{"formula": "Ca2 Fe1 I1 O3", "sg": "P4/nmm, #129", "xc": "ML-r2SCAN+U+rVV10", "inverse volume compressibility [GPa]": 42}
{"formula": "Ca3 Cu3 Ge1 Y1", "sg": "Pmm2, #25", "xc": "ML-DFT-r2SCAN", "figure of merit ρ_0λ [×10⁻¹⁶ Ω m²]": 22.9}
{"formula": "CsCr5Se8", "sg": "C2/m", "xc": "ML-DFT-r2SCAN", "vibrational Helmholtz free energy at 1000 K [meV per atom]": -397}
{"formula": "Ni1 O5 Zn4", "sg": "P3m1, #156", "xc": "ML-DFT-r2SCAN", "max. longitudinal piezo coefficient e [C/m2]": 1.19}
{"formula": "In1 Np1 Pt1", "sg": "P-62m, #189", "xc": "ML-DFT-r2SCAN", "solar-weighted absorptance of an optically thick sample [%]": 45.9}
{"formula": "Mg1 O11 Si2 Sr2 Zr2", "sg": "P4/nmm, #129", "case": "evaluated at temperature T = 300 K", "xc": "ML-DFT-r2SCAN", "coherence contribution to lattice thermal conductivity in percent": 28.6}
{"formula": "Ag1 Ga3 S2 Sb2", "sg": "P-4m2, #115", "xc": "ML-DFT-r2SCAN", "intensity of the strongest infrared line [km/mol]": 824}
{"formula": "PdSc2O4", "sg": "P21/c", "xc": "ML-DFT-HSE06", "estimated minimum direct band gap [eV]": 2.84}
{"formula": "Sr2Bi2S5", "sg": "C2/m", "xc": "ML-r2SCAN + spin-orbit coupling", "linear-in-k valence-band spin-splitting parameter [eV Å]": 0.0000}
{"formula": "Cd2Ta2O7", "sg": "Fd-3m", "xc": "ML-DFT-HSE06", "electronic part of the polarisability (α_el) [Å³ per formula unit]": 18.4}
{"formula": "K3NaH2C6", "sg": "Cm, #8", "xc": "ML-r2SCAN + spin-orbit coupling", "linear-in-k valence-band spin-splitting parameter [eV Å]": 0.0424}
{"formula": "Ca1 Fe3 Ge2 H1 O9", "sg": "P2_1/c, #14", "xc": "ML-r2SCAN+U shifted to the HSE06 gap", "optical anisotropy Δn (589 nm)": 0.083}
{"formula": "ordered Li2Si0.5Ge0.5H6O6", "sg": "P2_1/m, #11", "xc": "ML-DFT-HSE06", "estimated minimum direct band gap with spin-orbit coupling [eV]": 6.73}
{"formula": "Yb2MnFeO6", "sg": "P21/c", "xc": "ML-DFT-r2SCAN", "C44 [GPa]": 97.1}
{"formula": "Ir3 La1 O12 Ra4", "sg": "C2/m, #12", "xc": "ML-DFT-r2SCAN", "maximum local spin magnetic moment μ_spin within a sphere [Bohr magnetons]": 0.49}
{"formula": "As1 Mg1 P1 Sn1", "sg": "I2_12_12_1, #24", "case": "Mg vacancy defect, growth conditions most conducive to defect formation", "xc": "ML-r2SCAN with HSE06 band edges", "remark": "further charges may be stable", "ΔE_f(q = 0) with the Fermi energy at the VBM [eV]": 2.70}